The numbers that follow are not calculations or measurements: all are machine-learned estimates of what the specified method would give. Some random noise has been added.

If estimated r²SCAN is used for an interface holding B at an areal density of 10.6 nm^-2 between Ag (001) and Si-terminated V3Si (111) (A15 type) (remark: not checked against measurements), the resulting relaxed work of separation (cost per unit area of detaching the film, with the impurity on the more favourable face) is about 1.6 J m-2.
Note that the estimated r2SCAN+rVV10 work of separation after relaxation for the Cr (110)/VC (001) (rock salt type) boundary decorated with 1.3e15 B atoms per square centimetre (remark: this method has passed no lab check, and failed one on pairs that react) is about 1.95 J m-2.
Result for Al3Sc (111) bonded to YOF (0001) (rhombohedral oxyfluoride type) with 0.75 ML of O in between (remark: this method failed a lab check: a work of adhesion's change between two substrates), estimated r2SCAN+rVV10 level, relaxed interfacial work of separation: about 0.79 J m-2.
The relaxed separation energy per unit area obtained with estimated r²SCAN for Al (111) deposited over 6.7 atoms/nm² of Cl on Hf-terminated HfB2 (0001) (aluminium diboride type) (remark: not checked against measurements) is 0.5 J m-2.
Going by estimated r2SCAN+rVV10, the interfacial work of separation for the Sb (0001)/La2O3 (0001) (A-type sesquioxide type) junction incorporating 6.7 atoms of H per square nanometre (remark: this method failed a lab check: a work of adhesion's change between two substrates) should be 0.4 J m-2.
In this work, the interfacial work of separation for an overlayer of In (101) on ScB2 (10-11) (aluminium diboride type) with Si at a dose of 2.4e14 cm^-2 at the buried interface (remark: this method has passed no lab check, and failed one on pairs that react) at the estimated r2SCAN+rVV10 level is 1.3 J m-2.
The estimated r²SCAN relaxed work of separation (cost per unit area of detaching the film, with the impurity on the more favourable face) for V (110) in contact with LaInO3 (100) (orthorhombic perovskite type) across an interface containing 12.8 P atoms per square nanometre (remark: not checked against measurements) is about 0.9 J m-2.
For the work of separation (relaxed separated slabs minus the joined interface, per unit area, with the impurity on its preferred side) of an interface holding 1.2e15 atoms/cm² of Mg between Sn (100) and Sc-terminated ScB2 (0001) (aluminium diboride type) (remark: not checked against measurements), estimated r²SCAN yields 1.4 J m-2.
System: TiN (001) on ReB2 (11-20) (rhenium diboride type) with Mg at a dose of 1.2e15 cm^-2 between them (remark: not checked against measurements); functional: estimated r²SCAN; film-substrate work of separation (including relaxation, with the impurity remaining on the surface where it is more stable): 1.0 J m-2.
The estimated r2SCAN+rVV10 value of the relaxed adhesion energy (work per area to split the interface, minimized over which surface keeps the impurity) for Al3Sc (111) bonded to TaSi2 (0001) (C40 type) with 7.6e14 Mg atoms per square centimetre in between (remark: this method has passed no lab check, and failed one on pairs that react) is 2.07 J m-2.
With the estimated r²SCAN functional, the work of adhesion (energy per area to part the interface into relaxed surfaces, leaving the impurity where the energy is lower) for Pt (001) on PdCoO2 (01-12) (delafossite type) with O at an areal density of 4.4 nm^-2 trapped beneath the film (remark: not checked against measurements) works out to about 1.3 J m-2.
